Surrogate-model predictions

* P63/mmc Be(0001) on P6/mmm YbSi2(11-20): ML-r2SCAN+rVV10 work of separation 1.74 J/m²